| formula | theory | remark | estimated Tauc bandgap E_g [eV] |
|---|---|---|---|
| silicon yttrium zirconium oxynitride glass (Y/(Si+Y+Zr) = 0.3, Zr/(Si+Y+Zr) = 0.19, N/(N+O) = 0.22) | ML-r²SCAN with HSE06's shift | a learned potential made the glass; this method failed a lab check | 4.29 |
| Si0.38B0.25Hf0.24Mg0.13O1.745 glass | ML-r²SCAN with HSE06's shift | a learned potential made the glass; this method failed a lab check | 6.26 |
| hafnium lanthanum oxynitride glass (La/(Hf+La) = 0.4, N/(N+O) = 0.31) | ML-r²SCAN with HSE06's shift | a learned potential made the glass; this method failed a lab check | 3.52 |
| yttrium oxynitride glass (N/(N+O) = 0.82) | ML-r²SCAN with HSE06's shift | a learned potential made the glass; this method failed a lab check | 2.62 |
| silicon zirconium oxynitride glass (Zr/(Si+Zr) = 0.15, N/(N+O) = 0.27) | ML-r²SCAN with HSE06's shift | a learned potential made the glass; this method failed a lab check | 4.26 |
| Si0.68Ta0.29Zn0.03O2.115 glass | ML-r²SCAN with HSE06's shift | a learned potential made the glass; this method failed a lab check | 5.30 |
| glassy Bi0.44Y0.18As0.38 | ML-r²SCAN with HSE06's shift | a learned potential made the glass; this method failed a lab check | 1.05 |
| Ta0.05Te0.07Se0.88 glass | ML-r²SCAN with HSE06's shift | a learned potential made the glass; this method failed a lab check | 1.25 |
| amorphous Ga65Ge24Al11 oxide | ML-r²SCAN with HSE06's shift | a learned potential made the glass; this method failed a lab check | 3.64 |
| amorphous Si67Fe17Y16 oxynitride with 36% N | ML-r²SCAN with HSE06's shift | a learned potential made the glass; this method failed a lab check | 4.07 |
| Al0.33Si0.28Y0.21Hf0.18O1.73 glass | ML-r²SCAN with HSE06's shift | a learned potential made the glass; this method failed a lab check | 6.07 |
| Zr0.87Hf0.08Al0.05O1.97 glass | ML-r²SCAN with HSE06's shift | a learned potential made the glass; this method failed a lab check | 5.10 |
| amorphous Si70K23Zr7 oxide | ML-r²SCAN with HSE06's shift | a learned potential made the glass; this method failed a lab check | 5.95 |
| yttrium silicon lanthanum oxynitride glass (Si/(Y+Si+La) = 0.4, La/(Y+Si+La) = 0.1, N/(N+O) = 0.4) | ML-r²SCAN with HSE06's shift | a learned potential made the glass; this method failed a lab check | 4.06 |
| Hf0.8Ba0.2O1.8 glass | ML-r²SCAN with HSE06's shift | a learned potential made the glass; this method failed a lab check | 5.52 |
| Ge0.24Si0.16As0.6 glass | ML-r²SCAN with HSE06's shift | a learned potential made the glass; this method failed a lab check | 0.90 |
| Te0.53Si0.28W0.12Al0.07O2.085 glass | ML-r²SCAN with HSE06's shift | a learned potential made the glass; this method failed a lab check | 3.78 |
| silicon barium magnesium oxynitride glass (Ba/(Si+Ba+Mg) = 0.18, Mg/(Si+Ba+Mg) = 0.08, N/(N+O) = 0.5) | ML-r²SCAN with HSE06's shift | a learned potential made the glass; this method failed a lab check | 4.73 |
| amorphous Al56Hf24Si20 oxynitride with 30% N | ML-r²SCAN with HSE06's shift | a learned potential made the glass; this method failed a lab check | 4.47 |
| Si0.54B0.25P0.21O1.98 glass | ML-r²SCAN with HSE06's shift | a learned potential made the glass; this method failed a lab check | 7.88 |
| amorphous Sb13Ge8Se55Te24 | ML-r²SCAN with HSE06's shift | a learned potential made the glass; this method failed a lab check | 1.04 |
| Ge0.11Sb0.36Se0.53 glass | ML-r²SCAN with HSE06's shift | a learned potential made the glass; this method failed a lab check | 1.04 |
| Hf0.84Sr0.16O1.84 glass | ML-r²SCAN with HSE06's shift | a learned potential made the glass; this method failed a lab check | 5.54 |
| amorphous As31Mg21Se48 | ML-r²SCAN with HSE06's shift | a learned potential made the glass; this method failed a lab check | 1.92 |